Surrogate-model predictions for real and hypothetical materials:

[ML-r²SCAN] orthorhombic In2FeSe2S2 (P212121): ion-clamped dielectric constant (r²SCAN) = 6.98
[ML-r²SCAN] monoclinic CaSc4Al6O16 (C2/m): ion-clamped dielectric constant (r²SCAN) = 3.29
[ML-HSE] LiNiIF6 (P21/c): high-frequency dielectric constant = 2.44
[ML-r2SCAN and HSE06] rhombohedral AlSbO3 (R3m): high-frequency dielectric constant = 4.04
[ML-HSE] triclinic GdSn2SbSe4Cl2 (P-1): high-frequency dielectric constant = 8.6
[ML-r2SCAN+U and HSE06] monoclinic W2SO6 (C2/m): high-frequency dielectric constant = 5.47
[ML-r2SCAN and r2SCAN+rVV10] SnAs2Se6 (R3): high-frequency dielectric constant = 9.2
[ML-r²SCAN] monoclinic CuAl3O6 (Cm): ion-clamped dielectric constant (r²SCAN) = 5.21
[ML-r²SCAN] orthorhombic UH18C16O10 (Pnnm): ion-clamped dielectric constant (r²SCAN) = 2.73
[ML-r²SCAN] hexagonal Ra4Ac6ZrO15 (P62): ion-clamped dielectric constant (r²SCAN) = 3.96
[ML-r²SCAN] monoclinic NaGeOsO5 (C2/c): high-frequency dielectric constant = 6.40
[ML-r2SCAN+U and HSE06] MgCuP2O7 (P-1): high-frequency dielectric constant = 2.86
[ML-r2SCAN and r2SCAN+rVV10] cubic cesium telluride (Fm-3m): high-frequency dielectric constant = 3.45
[ML-r²SCAN] rhombohedral BiCaO3 (R3): ion-clamped dielectric constant (r²SCAN) = 4.69
[ML-r2SCANh] rhombohedral K6CdP2Te (R-3m): high-frequency dielectric constant = 4.00
[ML-r²SCAN] monoclinic LiZr2AgP2O10 (C2/c): high-frequency dielectric constant = 3.36